| compound | symmetry | system | functional | result |
|---|---|---|---|---|
| Cu2Al2Se3S | C2 | - | ML-r²SCAN and HSE06 | electronic dielectric constant 6.06 |
| BaLa2O5Pd | P4/mbm | calculated at 300 K | ML-r2SCAN | phonon thermal conductivity of the isotopically pure crystal 2.46 W/mK |
| Ba8Bi5S | I-4 | - | ML-r²SCAN+rVV10 | compression modulus 28.5 GPa |
| Li3TlGa2O6 | Cmc21 | - | ML-r2SCAN | me* 0.41 m0 |
| Au2Cu5 | C2/m | Cu and Au on each other's sites, charge: 0 | ML-r2SCAN | formation energy of a close antisite pair 0.08 eV |
| Ca6ThO8 | Fm-3m | - | ML-r²SCAN, quasi-harmonic to first order | mean linear thermal expansion coefficient at room temperature from r2SCAN 12.2 ppm/°C |
| Sc5Gd11O24 | P-1 | - | ML-HSE06 | estimated energy band gap 5.48 eV |
| B4La2O9 | P-1 | - | ML-r²SCAN+U | shear modulus 81 GPa |